Estimated by a model fitted to DFT

compound; method; work of separation [J/m²]
Im-3m Fe(110) on P4/mmm Sr2Nb5O9(001); ML-predicted r²SCAN+rVV10; 2.09
cubic BAs(110) deposited on cubic BaSnO3(110); ML-predicted r²SCAN+rVV10; 2.22
hexagonal Ta5N6(0001) deposited on hexagonal TaS2(0001); ML-predicted r²SCAN+rVV10; 2.77
Pm-3n Mo3Ga(100) on Pnnm CuSe2(010); ML-predicted r²SCAN+rVV10; 2.95